Q: What does ML-r2SCANh give for BiScO4 (I41md) (remark: without LO-TO splitting)?
A: The top zone-centre optical mode is 709 cm^-1.

Task: estimate the ML-r2SCAN result for Mg2Zn (Pnnm, #58) (remark: without LO-TO splitting).
Answer: top zone-centre optical mode 278 cm^-1

Q: What does ML-r2SCANh give for ZnAsP (Pna2_1, #33) (remark: without LO-TO splitting)?
A: The top zone-centre optical mode is 417 cm^-1.

Q: What does ML-r2SCAN+rVV10 give for Fr6AlSb3 (P2_1/m, #11) (remark: without LO-TO splitting)?
A: The top zone-centre optical mode is 297 cm^-1.

Task: estimate the ML-r2SCAN result for NaScUHgPo3 (Cmcm, #63) (remark: without LO-TO splitting).
Answer: top zone-centre optical mode 189 cm^-1

Task: estimate the ML-r2SCAN result for Ti2V4Ga6S15 (P-3m1, #164) (remark: without LO-TO splitting).
Answer: top zone-centre optical mode 420 cm^-1

Task: estimate the ML-r2SCAN+rVV10 result for P2S3 (R-3m) (remark: without LO-TO splitting).
Answer: top zone-centre optical mode 408 cm^-1

Q: What does ML-r2SCAN give for Li6MnSn3Pd2S12 (Cmm2, #35) (remark: without LO-TO splitting)?
A: The top zone-centre optical mode is 407 cm^-1.

Task: estimate the ML-r2SCAN result for GaSnF5 (C2/c) (remark: without LO-TO splitting).
Answer: top zone-centre optical mode 586 cm^-1

Task: estimate the ML-r2SCAN+rVV10 result for Ca2AsP (P6_3mc, #186) (remark: without LO-TO splitting).
Answer: top zone-centre optical mode 371 cm^-1

Task: estimate the ML-r2SCAN+U result for MnSb2O2(PO4)2 (P2_1/c, #14) (remark: without LO-TO splitting).
Answer: top zone-centre optical mode 1176 cm^-1

Task: estimate the ML-r2SCAN+rVV10 result for (US2)2(Ti2S4)(SH)2·2H2O (P-1, #2) (remark: without LO-TO splitting).
Answer: top zone-centre optical mode 3302 cm^-1

Q: What does ML-r2SCAN+U give for La2ZnMnO6 (R-3) (remark: without LO-TO splitting)?
A: The top zone-centre optical mode is 682 cm^-1.

Q: What does ML-r2SCAN+U give for TbWO4Br (P-3) (remark: without LO-TO splitting)?
A: The top zone-centre optical mode is 1009 cm^-1.

Task: estimate the ML-r2SCAN result for Y(CN2)F (Cmcm, #63) (remark: without LO-TO splitting).
Answer: top zone-centre optical mode 2143 cm^-1

Task: estimate the ML-r2SCAN result for SrRh2Se4 (R-3m) (remark: without LO-TO splitting).
Answer: top zone-centre optical mode 239 cm^-1

Task: estimate the ML-r2SCAN0 result for lithium hexafluorogermanate (P4_2/mnm, #136) (remark: without LO-TO splitting).
Answer: top zone-centre optical mode 696 cm^-1

Task: estimate the ML-r2SCAN result for La5As2O10Cl (P-1, #2) (remark: without LO-TO splitting).
Answer: top zone-centre optical mode 736 cm^-1

Task: estimate the ML-r2SCAN result for TlCo2Se3 (Cmcm, #63) (remark: without LO-TO splitting).
Answer: top zone-centre optical mode 282 cm^-1

Task: estimate the ML-r2SCAN+U result for Nd2CdMnO6 (P-42_1m, #113) (remark: without LO-TO splitting).
Answer: top zone-centre optical mode 678 cm^-1

Task: estimate the ML-r2SCANh result for RaSr3Ti4O12 (I4mm, #107) (remark: without LO-TO splitting).
Answer: top zone-centre optical mode 803 cm^-1

Task: estimate the ML-r2SCAN result for MgCo7Ge4Ir (P4/nmm, #129) (remark: without LO-TO splitting).
Answer: top zone-centre optical mode 322 cm^-1

Task: estimate the ML-r2SCAN+rVV10 result for ZnGeSbAs (Cc, #9) (remark: without LO-TO splitting).
Answer: top zone-centre optical mode 261 cm^-1

Q: What does ML-r2SCAN give for Ag24PaO4(PO4)7 (I23, #197) (remark: without LO-TO splitting)?
A: The top zone-centre optical mode is 1056 cm^-1.